Rough figures, taken from calculations and perturbed at random.

Checked the approximate DFT (r2SCAN) energy barrier for migration within the (0 0 1) plane for Cr hopping between interstitial positions in ordered zinc blende In0.5Ga0.5As (charge state +1, unpaired electrons: 5) and got 0.47 eV.
Property: (+1/0) donor level above the valence band; system: a pair made of Mg at the Al position and an interstitial Cu atom (Mg_Al–Cu_i) in alpha-Al2O3 (remark: Mg_Al–Cu_i can rearrange into a lower defect); approximate DFT (r2SCAN) value: 2.55 eV.
Result for a lanthanum gate on amorphous alumina (remark: a learned potential made the glass), approximate DFT (r2SCAN) level, rigid work of separation: about 2.74 J/m2.
In the case of a missing Sn atom (v_Sn) in rutile SnO2 (remark: v_Sn(-4) may not be converged; v_Sn can rearrange into a lower defect), the (-3/-4) transition level above the valence band from approximate DFT (r2SCAN) is about 1.53 eV.
The approximate DFT (r2SCAN) band offset shift (In0.5Ga0.5P − GaAs) for Al in place of Ga or In at the interface of In0.5Ga0.5P on GaAs(001) (0.78×10¹⁴ per cm²) is 0.0 eV.
When platinum diselenide monolayer contacted by antimony(0001) is treated with approximate r2SCAN+rVV10, the unrelaxed W_sep is about 0.84 J/m2.
According to approximate r2SCAN (Ansatz, on a learned potential's structure, coarse mesh), the E_seg per defect for the O-decorated (10-12) grain boundary of Ru (interstitial site no. 1) equals about -2.0 eV.
The short answer is that the approximate DFT (r2SCAN) energy of segregation to the interface from within GaN for scandium sitting on aluminum or gallium sites where the AlN layer meets the underlying GaN(0001) (0.71×10¹⁴ per cm²) is -0.27 eV.
With exchange and correlation described by approximate DFT (r2SCAN), the barrier to migration in the [0 0 1] direction for v_Zr-mediated Al_Zr diffusion in tetragonal ZrO2 (charge state -5) (remark: The guest and the vacancy have formal charges of one sign, so they may repel, and be kept together only by the definition; With this defect the whole of the smaller supercell can distort from the tetragonal structure, and fall in r2SCAN by 0.8 eV; The lowest form's or the saddle's largest moves, in the smaller cell and then in HSE06, add up to over 0.8 Å, so HSE06's value is less sure) is about 2.03 eV.
For reference, the approximate r2SCAN+rVV10 work of separation (WoS) for silver(110) (Fm-3m) on In4Sn3O12(001) (P-1) (remark: this method failed a lab check: work of separation) is 1.5 J/m2.
The approximate hybrid DFT (HSE06) prediction for the migration barrier in all three dimensions of v_Zn-mediated Ti_Zn diffusion in zinc blende ZnTe (charge state 0) is about 0.90 eV.
Entry for Al_Si in the film at the a-Ti0.50Si0.50/Si interface (sample 6, site 5, neighbors: 6 Ti, 2 Si): approximate HSE06 + SOC energy of segregation from the bulk = -0.61 eV.
If approximate DFT (r2SCAN) is used for Fe migration by the vacancy mechanism in AlN (P63mc, wurtzite, on Al's site, paired with a vacancy of Al, charge -3, unpaired electrons: 5), the resulting upper bound for the barrier height of long-range 3-D migration is 2.44 eV.
The approximate PBE0 (+4/+2) transition level above the valence band for a pair made of S at the O position and Sr at the Hf position (S_O–Sr_Hf) in monoclinic HfO2 (remark: S_O–Sr_Hf(+4) may not be converged) is 2.39 eV.
Approximate HSE06 + SOC | the junction between In0.25Ga0.75As0.1875Sb0.8125 and In0.1875Ga0.8125As0.0625Sb0.9375, strained to Al0.9375Ga0.0625Sb (001) | VBO (In0.25Ga0.75As0.1875Sb0.8125 relative to In0.1875Ga0.8125As0.0625Sb0.9375) | 0.0 eV
With the approximate DFT (r2SCAN) functional, the (0/-1) acceptor level above the valence band for a pair made of C at the Si position and N at the O position (C_Si–N_O) in α-quartz SiO2 works out to 2.9 eV.
The interfacial segregation energy (Ge bulk reference) obtained with approximate DFT (r2SCAN) for the GaAs/Ge(001) heterojunction with N replacing an interfacial Ge atom (0.78×10¹⁴ per cm²) is about -0.53 eV.
